Properties predicted by machine learning for real and hypothetical materials (not first-principles results)

We ran ML-r²SCAN shifted to the HSE06 gap on Rb16Nb2ON8 in R-3 and found that its refractive index at 589 nm (along c) is 2.24. We ran ML-r²SCAN shifted to the HSE06 gap on La2Hf2O5S2 in I4/mmm and found that its refractive index at 589 nm (along c) is 2.25. When KMgGaF6 in R-3 is calculated with ML-r²SCAN shifted to the HSE06 gap, the refractive index at 589 nm (along c) is 1.38. When RbLa3CdSe8 in Amm2 is calculated with ML-r²SCAN+rVV10 shifted to the HSE06 gap, the refractive index at 589 nm (along c) is 2.94. We ran ML-r²SCAN+rVV10 shifted to the HSE06 gap on ZnGeSb<sub>2</sub> in Pna2<sub>1</sub> and found that its refractive index at 589 nm (along c) is 4.38. When LiInSe<sub>2</sub> in I-42d is calculated with ML-r²SCAN+rVV10 shifted to the HSE06 gap, the refractive index at 589 nm (along c) is 2.51. When MgS<sub>2</sub>O<sub>5</sub> in Pbcn is calculated with ML-r²SCAN shifted to the HSE06 gap, the refractive index at 589 nm (along c) is 1.71. When Sr<sub>3</sub>NiRu<sub>2</sub>O<sub>9</sub> in P6<sub>3</sub>/mmc is calculated with ML-r²SCAN+U shifted to the HSE06 gap, the refractive index at 589 nm (along c) is 2.77. When Na<sub>2</sub>YSbS<sub>4</sub> in P2<sub>1</sub>2<sub>1</sub>2 is calculated with ML-r²SCAN shifted to the HSE06 gap, the refractive index at 589 nm (along c) is 2.74. We ran ML-r²SCAN shifted to the HSE06 gap on AcVO<sub>4</sub> in I4<sub>1</sub>/a and found that its refractive index at 589 nm (along c) is 2.09. We ran ML-r²SCAN shifted to the HSE06 gap on Cs3As2F9 in P-3m1 and found that its refractive index at 589 nm (along c) is 1.64. When KGeNbO<sub>5</sub> in C2/c is calculated with ML-r²SCAN shifted to the HSE06 gap, the refractive index at 589 nm (along c) is 2.06. We ran ML-r²SCAN+U shifted to the HSE06 gap on RbSrVF<sub>6</sub> in P3m1 and found that its refractive index at 589 nm (along c) is 1.49. We ran ML-r²SCAN shifted to the HSE06 gap on CsSrBiO<sub>4</sub> in I4mm and found that its refractive index at 589 nm (along c) is 2.09. When Ra<sub>2</sub>HfAl<sub>6</sub>PO<sub>13</sub> in Cm is calculated with ML-r²SCAN shifted to the HSE06 gap, the refractive index at 589 nm (along c) is 1.81. We ran ML-r²SCAN+rVV10 shifted to the HSE06 gap on ZrGeSeTe<sub>3</sub> in Cmc2<sub>1</sub> and found that its refractive index at 589 nm (along c) is 4.24. We ran ML-r²SCAN shifted to the HSE06 gap on Ca3Ti2O7 in Cmc21 and found that its refractive index at 589 nm (along c) is 2.17. We ran ML-r²SCAN+U shifted to the HSE06 gap on Ca2CoSbO6 in I4/mmm and found that its refractive index at 589 nm (along c) is 2.25. We ran ML-r²SCAN shifted to the HSE06 gap on BaRuMnO<sub>6</sub> in P312 and found that its refractive index at 589 nm (along c) is 2.50. When Sr<sub>2</sub>EuV<sub>2</sub>O<sub>8</sub> in R-3m is calculated with ML-r²SCAN shifted to the HSE06 gap, the refractive index at 589 nm (along c) is 2.18. When MgZrWO<sub>6</sub> in P-31c is calculated with ML-r²SCAN shifted to the HSE06 gap, the refractive index at 589 nm (along c) is 2.14. We ran ML-r²SCAN shifted to the HSE06 gap on Ca<sub>3</sub>Zr<sub>2</sub>Sc<sub>4</sub>O<sub>13</sub> in P-1 and found that its refractive index at 589 nm (along c) is 1.96. We ran ML-r²SCAN shifted to the HSE06 gap on Sc<sub>6</sub>UO<sub>12</sub> in R-3 and found that its refractive index at 589 nm (along c) is 2.09. When La3ScS6 in R-3 is calculated with ML-r²SCAN shifted to the HSE06 gap, the refractive index at 589 nm (along c) is 2.44. We ran ML-r²SCAN shifted to the HSE06 gap on MgHg3TeS3 in Pmmm and found that its refractive index at 589 nm (along c) is 3.03. We ran ML-r²SCAN+U shifted to the HSE06 gap on NaLiFe(SbO<sub>4</sub>)F in Pnma and found that its refractive index at 589 nm (along c) is 1.85. We ran ML-r²SCAN+rVV10 shifted to the HSE06 gap on Tl2Ce2TeS3 in P3m1 and found that its refractive index at 589 nm (along c) is 2.66. When La<sub>2</sub>AlO<sub>3</sub>N in I4mm is calculated with ML-r²SCAN shifted to the HSE06 gap, the refractive index at 589 nm (along c) is 2.39. When VOF<sub>3</sub> in P2<sub>1</sub>2<sub>1</sub>2<sub>1</sub> is calculated with ML-r²SCAN+rVV10 shifted to the HSE06 gap, the refractive index at 589 nm (along c) is 1.87. We ran ML-r²SCAN+U shifted to the HSE06 gap on LaCoO<sub>3</sub> in Pm and found that its refractive index at 589 nm (along c) is 2.81. We ran ML-r²SCAN+U+rVV10 shifted to the HSE06 gap on Cs<sub>3</sub>VCoCl<sub>4</sub>F<sub>4</sub> in P2<sub>1</sub> and found that its refractive index at 589 nm (along c) is 1.62. We ran ML-r²SCAN shifted to the HSE06 gap on Mo<sub>3</sub>SClF<sub>23</sub> in P1 and found that its refractive index at 589 nm (along c) is 1.66.